Estimated by a model fitted to DFT

## Bi<sub>2</sub>Al<sub>4</sub>O<sub>9</sub>(001) covered by Ba<sub>2</sub>MgWO<sub>6</sub>(100)
ML-estimated r2SCAN+rVV10 results
work of separation: 0.98 J/m²

## NbFeSb(110) covered by β-W(110)
ML-estimated r2SCAN+rVV10 results
remark: this method failed a lab check: work of separation
work of separation: 4.05 J/m²

## InSe(0001) (P-6m2) covered by TaSi<sub>2</sub>(10-11)
ML-estimated r2SCAN+rVV10 results
remark: this method failed a lab check: work of separation
work of separation: 0.53 J/m²

## P6/mmm SrAg5(0001) on P63/mmc Hf3Al3C5(0001)
ML-estimated r2SCAN+rVV10 results
work of separation: 2.52 J/m²